- CaGeO3 (Pnma), Eu on Ca's site, in the growth that favours it most: ML-r2SCAN with HSE06 band edges (remark: further charges may be stable) charge-state +1 formation energy (EF at the VB maximum) -2.52 eV
- Y2RuAlC (P4/mmm): ML-DFT (r2SCAN) Debye temperature 415 K
- K4Cu2SnGe (Amm2): ML-r2SCAN with spin–orbit coupling magnitude of the valence-band spin splitting 0.69 meV
- Pt2Cu4P3 (I-4m2): ML-DFT (r2SCAN) lowest plasma frequency ωp 2.80 eV
- mercury(II) metavanadate (P-31m): ML-DFT (r2SCAN) highest longitudinal-optic mode frequency at the Brillouin zone centre 803 cm-1
- film of tetragonal In(110) on cubic TmN(100): ML-r2SCAN+rVV10 with HSE06 band edges (remark: this method failed a lab check; 4f levels left out) hole Schottky barrier 1.09 eV
- BaTi2O5 (Cmcm): ML-r2SCAN shifted to the HSE06 gap direct-transition absorption coefficient α(589 nm) 0.0 per μm
- Ir3In3Ga4 (Im-3m): ML-DFT (r2SCAN) plasmonic figure of merit −ε′/ε″ at 633 nm 0.04
- Al16GaNi5Rh9Au6 (Fm-3m): ML-DFT (r2SCAN) maximum sphere-projected spin moment 0.35 μ_B
- GaNi8Rh10Au (Fm-3m): ML-DFT (r2SCAN) elastic modulus 250 GPa
- Zn3CuB6P2 (P1): ML-DFT (r2SCAN) E(lowest non-FM order) − E(FM) -4 meV per magnetic atom
- Sr2OS (Cmc21): ML-DFT (r2SCAN) maximum longitudinal piezoelectric stress coefficient 0.67 C/m²
- Ir5Al3 (I4/mmm): ML-DFT (r2SCAN) worst-axis ρ0λ 23.0 ×10⁻¹⁶ Ω m²
- La2Al3Fe12Ge9 (P6/mmm): ML-DFT (r2SCAN) ε″ (interband, 1 eV) 35.9
- Gd5Sc11O24 (P1): ML-r2SCAN and HSE06 max. polar LO freq. 711 cm-1
- Sr9Sb3N2 (P-3m1): ML-r2SCAN+rVV10 wavelength of the reflectance dip 701 nm
- HfGa (Cmcm): ML-DFT (r2SCAN) energy of the lowest plasmon mode 16.8 eV
- Sr2IrPt (P2_1/m): ML-DFT (r2SCAN) solar absorptance of an opaque sample 58.9 %
- Sr6Nb9Ag5Mo12W6 (Pmma): ML-DFT (r2SCAN) real part ε1 of the complex permittivity for 633 nm light 2.4
- Sr4Be12Cu3Ru3 (P-4m2): ML-DFT (r2SCAN) dielectric loss factor ε″ at 633 nm wavelength 14.4
- aluminum nitride (Fm-3m), Sb on the N site (Sb(N)): ML-hybrid DFT (HSE06) (remark: further charges may be stable) Ec − ε(0/-1) 1.55 eV
- MgRu2Au (P4/mmm): ML-DFT (r2SCAN) worst-axis ρ0λ 13.2 ×10⁻¹⁶ Ω m²
- HfAl3 (Pm-3m): ML-DFT (r2SCAN) ε″ (interband, 1 eV) 23.6
- V2Au3Ga3 (Immm): ML-DFT (r2SCAN) ε″ (interband, 0.5 eV) 45.4
- SrAl3Mg2 (P6/mmm): ML-DFT (r2SCAN) spin-orbit-corrected formation energy per atom -0.15 eV/atom
- Sc8MoSe7O28 (Cm): ML-r2SCAN0 largest local moment 1.14 μ_B
- CsRbCa3Cl8 (Ima2): ML-r2SCAN shifted to the HSE06 gap with spin–orbit coupling real part of the complex refractive index at 589 nm 1.65
- NaZnAlF6 (P-31c): ML-r2SCAN shifted to the HSE06 gap c-axis refractive index at 589 nm 1.37
- Ni3B (P2221): ML-DFT (r2SCAN) vF,rms 2.40 ×10⁵ m/s
- La2YGa2 (P4/mbm): ML-DFT (r2SCAN) energy of the lowest plasmon mode 12.3 eV
- YbAuSb (F-43m): ML-DFT (r2SCAN) vF,rms 2.58 ×10⁵ m/s
- Co2B (I4/mcm): ML-DFT (r2SCAN) ε″ (interband, 0.5 eV) 65